Rough figures, taken from calculations and perturbed at random

{"formula": "alpha-SnO", "sg": "P4/nmm", "case": "K on Sn's site next to a vacancy of O", "xc": "approximate HSE06", "binding energy (positive if they attract) (K_Sn(-1) + v_O(+2) → K_Sn–v_O(+1)) [eV]": 0.33}
{"formula": "C-type Y2O3", "case": "Ge-N pair (GeY–NO)", "xc": "approximate HSE06", "binding energy (positive if they attract) (Ge_Y(-1) + N_O(-1) → Ge_Y–N_O(-2)) [eV]": -0.07}